These notes report only estimates from a machine-learned model of what the named methods would give, not calculations or measurements. Some random noise has been added.

Q: What is the surrogate r²SCAN interfacial segregation energy (energy at the preferred interface site, taking the semiconductor interior as zero) for the ScPd2Ga/Si(001) interface with N on the Si sublattice (remark: an idealized interface)? A: about -2.6 eV.
The value we adopt for the surrogate HSE binding energy of the complex (energy released on pairing) for neutral pair from neutral constituents of a defect pair of a silicon dopant on an oxygen site and a chlorine dopant on an oxygen site in rutile tin dioxide is 0.2 eV.
The entry for Mo-terminated MoB2(0001) coated with Be(0001), with Si at an areal density of 3.2 nm^-2 at the boundary (remark: this method has passed no lab check, and failed one on pairs that react) records the surrogate r2SCAN+rVV10 interfacial work of separation as about 3.2 J m-2.
The surrogate HSE functional places the binding energy (positive if they attract) (between neutral defects) for a Co–Pd defect pair (Co_C–Pd_i) in cubic diamond (carbon) at 4.44 eV.
[surrogate HSE] The E_bind for neutral pair from neutral constituents (energy released on pairing) for Na on W's site next to interstitial W in 2H-WSe2 (P63/mmc) is 2.3 eV.
The surrogate r2SCAN+rVV10 data give the relaxed work of separation (impurity left on the energetically preferred surface) for In(101) bonded to Ta2C(0001) with 9.3 atoms of C per square nanometre in between (remark: this method has passed no lab check, and failed one on pairs that react) as 1.5 J m-2.
Question: For substitutional Be at the boundary between Ge(110) and a film of Yb (remark: an idealized interface), what is the segregation energy (energy change on moving the dopant from inside the semiconductor to its most stable interface site) in surrogate r²SCAN? Answer: -1.5 eV.
Question: For a pair made of an Au-on-B substitution and interstitial Zn in zinc-blende boron nitride, what is the binding energy of the complex (neutral pair from neutral constituents, energy released on pairing) in surrogate HSE? Answer: 4.4 eV.
According to surrogate HSE, the binding energy E_b for neutral defects (positive = bound) for the Nb_i–Sb_O complex in tetragonal strontium titanate equals 3.4 eV.
Surrogate r2SCAN+rVV10 | La-terminated La2SiO5(010) covered first with 6.5 atoms/nm² of C and then with TiN(001) (remark: this method failed a lab check: a work of adhesion's change between two substrates) | work of adhesion (energy per area to part the interface into relaxed surfaces, leaving the impurity where the energy is lower) | 0.79 J m-2
The binding energy (positive if they attract) (between neutral defects) for the Br$_{\mathrm{Si}}$–Sr$_{\mathrm{Ge}}$ complex in zinc-blende Si$_{0.5}$Ge$_{0.5}$ (ordered alloy), according to surrogate HSE, is 3.4 eV.
Q: What is the surrogate r²SCAN separation energy per unit area (after relaxation, impurity kept on the side that minimizes the energy) for the Ga(010)/CoSi(001) junction incorporating 6.3e14 atoms/cm² of F (remark: not checked against measurements)? A: 1.61 J m-2.
Turning to In(101) deposited over Cl at 1.22 monolayer coverage on Al-terminated LiAlO2(101) (remark: not checked against measurements), the surrogate r²SCAN work of separation amounts to 1.10 J m-2.
For the Ni(111)-on-RuO2(110) interface carrying 10.2 atoms of S per square nanometre (remark: this method has passed no lab check, and failed one on pairs that react), the surrogate r2SCAN+rVV10 work of separation after relaxation is about 0.93 J m-2.
In the surrogate HSE description of a pair made of a bismuth substitutional on selenium and a titanium substitutional on tungsten (Bi_Se–Ti_W) in 2H-WSe₂ (No. 194), the pairing energy (isolated defects minus complex) for neutral defects is 0.3 eV.
